Predictions of a model fitted to DFT for materials that may not exist (not simulated directly)

| Compound | Space group | Functional | Debye temperature (Θ<sub>D</sub>) [K] |
|---|---|---|---|
| Sn<sub>7</sub>V<sub>7</sub>Y<sub>5</sub>Ge<sub>2</sub>Sb<sub>8</sub> | No. 160 | ML-r2SCAN | 304 |
| Ni2Na | Cmcm | ML-r2SCAN | 343 |
| Mo<sub>3</sub>InMn<sub>2</sub>Se<sub>8</sub> | No. 166 | ML-r2SCAN | 260 |
| W2Ni3Co3 | Pmmm | ML-r2SCAN | 450 |
| Sc<sub>2</sub>CoS<sub>4</sub> | No. 12 | ML-r2SCAN | 440 |
| Al<sub>9</sub>Ta<sub>3</sub>Gd<sub>2</sub> | No. 63 | ML-r2SCAN | 419 |
| Y<sub>6</sub>HgS<sub>5</sub> | No. 12 | ML-r2SCAN | 358 |
| CuPt<sub>5</sub>Cd<sub>4</sub> | No. 123 | ML-r2SCAN | 247 |
| C<sub>12</sub>H<sub>8</sub>O<sub>14</sub>Sr<sub>2</sub> | No. 2 | ML-r²SCAN+rVV10 | 422 |
| IrMgBiO<sub>6</sub> | No. 102 | ML-r2SCAN | 446 |
| RhPd<sub>3</sub>Ag<sub>3</sub>In<sub>2</sub>F<sub>18</sub> | No. 102 | ML-r2SCAN | 226 |
| Nb<sub>3</sub>Fe<sub>6</sub>SiMo<sub>5</sub> | No. 123 | ML-r2SCAN | 435 |
| SnNi<sub>6</sub>Cr | No. 123 | ML-r2SCAN | 452 |
| MgWAl<sub>2</sub> | No. 123 | ML-r2SCAN | 453 |
| intermetallic ErNiAl4 | Cmcm | ML-r2SCAN | 453 |
| Pt4In2O | I4/mmm | ML-r2SCAN | 231 |